## Sr₂RhTaO₆ (I4/m, #87), O-site F
ML-r2SCAN with HSE06 band edges results
remark: further charges may be stable
transition level above valence band (+1/0): 2.25 eV

## ZnGaSbSe (R3m, #160)
ML-r2SCAN and r2SCAN+rVV10 results
static dielectric constant: 12.5

## CuAl₃O₅ (C2/m, #12)
ML-r²SCAN results
shear modulus: 97 GPa

## Zn₃Ga₂Cr₁₂Se₂₄ (I4̄m2, #119)
ML-r²SCAN results
hole mass: 3.07 m_e

## Ca(HSO₄)₂ (P1̄, #2)
ML-r2SCAN and r2SCAN+rVV10 results
static dielectric constant: 5.60

## Hf₅Ga₃/ZnO(101̄0) contact
ML-r2SCAN with HSE06 band edges results
remark: this method failed a lab check
electron barrier: -0.31 eV

## LiBa3SbO6 (R-3c)
ML-r²SCAN results
static dielectric constant: 17.3

## BaSrZnNbO6 (F-43m)
ML-HSE06 results
predicted band gap: 0.00 eV

## amorphous Si57Ca25Al18 oxide
ML-r2SCAN with HSE06's shift results
remark: a learned potential made the glass; this method failed a lab check
predicted Tauc gap: 6.62 eV

## crystalline Cr₃FeN₄/amorphous ZrO₂ gate stack, interfacial oxygen 7 nm⁻²
ML-r²SCAN results
remark: a learned potential made the glass; this method failed a lab check
effective work function: 5.06 eV

## Ti₃Ir₂Ge₃ (P6̄2m, #189), (202̄1) face
ML-r²SCAN results
surface energy: 1.66 J/m2

## Co₄Ni₄Ir (C2/m, #12)
ML-r²SCAN results
formation energy: 0.01 eV/atom

## K₂LiAsO₄ (P2₁/c, #14), (001) face, from the bulk band edges
ML-HSE06 results
ionization energy: 6.33 eV

## Sr₂Cu₂CoO₂S₂ (I4/mmm, #139)
ML-r²SCAN results
remark: without LO-TO splitting
highest zone-center phonon frequency: 520 cm-1

## NbFBr2 (Amm2)
ML-r2SCAN+U+rVV10 results
mean electron effective mass: 3.2 m_e

## ZrSiSe contact to SnO monolayer
ML-r2SCAN+rVV10 results
unrelaxed work of separation: 0.34 J/m²

## K₂Nd₄Co₂Cu₄O₁₃ (Pbam, #55), temperature: 300 K
ML-r²SCAN results
isotopically pure lattice thermal conductivity: 2.30 W/(m K)

## YMoGe₃ (P6₃/mmc, #194)
ML-r²SCAN results
phonon-limited resistivity at 300 K: 63 μΩ cm

## a-HfAlZrON (25.3 at.% Hf, 7.1 at.% Al, 3.2 at.% Zr, 57.2 at.% O and 7.1 at.% N)
ML-r2SCAN with HSE06's shift results
remark: a learned potential made the glass; this method failed a lab check
predicted Tauc gap: 4.34 eV

## NbN(100) contact to InSe monolayer
ML-r2SCAN+rVV10 results
unrelaxed work of separation: 1.52 J/m²

## amorphous boron hafnium oxide (B₀.₆₄Hf₀.₃₆O₁.₆₈)
ML-r2SCAN+rVV10 results
remark: a learned potential made the glass
Young's modulus: 76 GPa

## InAs/Zn₀.₃₇₅Cd₀.₅Mg₀.₁₂₅Se, coherently strained to (001)-oriented GaSb
ML-HSE06 + spin-orbit coupling results
remark: this method failed a lab check
electron barrier from the first layer into the second: 0.59 eV

## LaScO₃(001) (orthorhombic perovskite structure) with a Pb(001) overlayer
ML-r2SCAN+rVV10 with HSE06 band edges results
electron barrier: 2.51 eV

## Nb₃B₂(110)/CeO₂(111)
ML-r2SCAN+rVV10 results
remark: this method failed a lab check
work of separation: 2.84 J/m²